Surrogate-model predictions for known or invented materials (not calculations):

| compound | space group | system | theory | remark | result |
|---|---|---|---|---|---|
| Nd2TiO5 | Pnma | - | ML-HSE06 | - | ion-clamped dielectric constant 3.92 |
| trigonal La2O2Se (0001) with a hexagonal BaNiO3 (10-10) overlayer | - | - | ML-r2SCAN+rVV10 | this method failed a lab check | ideal work of separation (W_sep) 0.65 J/m2 |
| melt-quenched amorphous Sn23.5Mg6.8Zr5.3O64.4 | - | - | ML-r2SCAN+rVV10 | a learned potential made the glass | mass density 5.94 g cm⁻³ |
| GeN2 | Pa-3 | (100)-oriented surface | ML-r2SCAN | - | IP 5.10 eV |
| melt-quenched amorphous Zn26.7La13.1Ta3.9O56.2 | - | - | ML-r2SCAN+rVV10 | a learned potential made the glass | elastic modulus 84 GPa |
| Cs4Ag3GeBr3Cl6 | P-1 | - | ML-r2SCAN+rVV10 | - | elastic shear modulus 7.5 GPa |
| LiY2AgCd8S12 | P1 | - | ML-r2SCAN | - | average lattice thermal conductivity κ_L at 300 K without isotope scattering (Boltzmann transport equation, r2SCAN) 1.18 W/(m·K) |
| CuGaCrO4 | R-3 | - | ML-r2SCAN | - | low-frequency dielectric constant 14.3 |
| Cr | Im-3m | dilute Co solute | ML-r2SCAN | - | heat of solution ΔH_sol from the pure element 0.55 eV |
| Rb3NdSi2S7 | P63/mmc | - | ML-r2SCAN | - | hole effective mass m_p* 1.95 m_0 |
| Rb6BeHgI10 | Pbca | - | ML-r2SCAN+rVV10 | without LO-TO splitting | top zone-centre optical mode 403 1/cm |
| Li6Zr2O7 | C2/c | - | ML-r2SCAN | - | electron effective mass m* 1.07 m_0 |
| Lu2ScTcC4 | P-1 | - | ML-r2SCAN | - | heat of formation -0.51 eV/atom |
| NiPt6In | P4/mmm | - | ML-r2SCAN | - | heat of formation -0.23 eV/atom |
| melt-quenched amorphous Al31.2Sc8.8O60 | - | - | ML-r2SCAN | a learned potential made the glass | static dielectric constant 10.7 |
| LaSeF | Pnma | (201)-oriented surface | ML-r2SCAN | - | specific surface energy 0.63 J/m2 |